Rough figures, taken from calculations and perturbed at random.

Within approximate r²SCAN (VASP, unrelaxed, k points: 2), the energy change on segregation from the bulk for the As-doped a-Ti0.50Si0.50/Si contact (sample 6, dopant on Si site 13 in the film, coordination 6 Ti + 2 Si) comes to about -0.47 eV.
The approximate r²SCAN (VASP, relaxed, k points: 4) functional places the energy change on segregation from the bulk for P in a void of the film (site 2, with 3 Zr and 3 Si as neighbours) at a contact of amorphous Zr0.50Si0.50 on Si, sample 2 at about -1.53 eV.
For the amorphous Ti0.50(Si,Ge)0.50 contact to Si0.5Ge0.5 with Si replaced by C at film site 6 (sample 12, neighbouring atoms 4 Ti, 1 Ge and 1 Si), approximate r²SCAN (VASP, relaxed) gives the energy change on segregation from the bulk as about -0.69 eV.
Approximate r²SCAN (VASP, relaxed) puts the energy change on segregation from the bulk for the sulfur interstitial at site 1 (2 Ti and 3 Si neighbours) in an amorphous Ti0.50Si0.50 contact layer on silicon (sample 11) at -2.37 eV.
With approximate r²SCAN (VASP, relaxed, k points: 4), the energy change on segregation from the bulk for a substitutional arsenic impurity at the a-Ti0.50(Si,Ge)0.50-on-Si0.5Ge0.5 contact (sample 2, atomic plane 5, Si site 1, first shell of 2 Ge and 2 Si) is about 0.29 eV.
The approximate r²SCAN (Ansatz, unrelaxed) value of the energy change on segregation from the bulk for the B-on-Si defect in atomic layer 3 (site 1, next to 4 Si atoms) of the Si/amorphous Ti0.50Si0.50 junction, sample 17 is -0.77 eV.
